Properties predicted by machine learning for materials that may not exist (not first-principles results):

Compound, Space group, Functional, Remark, Estimated energy band gap [eV]
Cd5S4Se, "P3m1, #156", ML-hybrid DFT (HSE06), -, 1.80
SrLa4Cu6S10, "P-1, #2", ML-hybrid DFT (HSE06), -, 2.36
RbCd2InO4, "P2/m, #10", ML-hybrid DFT (HSE06), -, 2.12
AlZnGa3SiTe9, "Pc, #7", ML-hybrid DFT (HSE06), -, 1.54
Sr4Al3Ga3H8Pd5, P21/m, ML-hybrid DFT (HSE06), -, 0.00
CdGe11Se12, "Pmc2_1, #26", ML-hybrid DFT (HSE06), -, 1.23
LiRaPO4, "P31c, #159", ML-DD-r2SCANH with spin-orbit coupling, -, 8.31
ErIn2Si2Br5O6, "P-1, #2", ML-hybrid DFT (HSE06), 4f levels left out, 3.81
CoInPd2, "I-4m2, #119", ML-hybrid DFT (HSE06), -, 0.00
Cr17Te24P6, "C2, #5", ML-hybrid DFT (HSE06), -, 0.00
TlTiNbO5, Pnma, ML-hybrid DFT (HSE06), -, 3.77
KP4N7, "Pnma, #62", ML-hybrid DFT (HSE06), -, 5.45
ZnC6O3NH14Cl, "P-1, #2", ML-hybrid DFT (HSE06), -, 6.52
K4TlBr5, "I4, #79", ML-hybrid DFT (HSE06), -, 4.65
CrTi4Te8, "C2/m, #12", ML-hybrid DFT (HSE06), -, 0.00
Ca2AgGe3BiS10, "P2_1, #4", ML-G0W0 with spin-orbit coupling, -, 2.72
BiGeS4, P21212, ML-hybrid DFT (HSE06), -, 2.37
Sr26ZnF54, "Immm, #71", ML-hybrid DFT (HSE06), -, 8.05
C7H6N2O5, "Cc, #9", ML-hybrid DFT (HSE06), -, 3.58
K2CuMnS4, "Fddd, #70", ML-HSEsol, -, 0.32
SrLaInSeS3, "Pmc2_1, #26", ML-hybrid DFT (HSE06), -, 2.26
Ni3MoO6, "P-1, #2", ML-hybrid DFT (HSE06), -, 2.70
Zn2Sn3O8, "C2/m, #12", ML-hybrid DFT (HSE06), -, 3.22
Ba2OSb4, I-42d, ML-hybrid DFT (HSE06), -, 0.61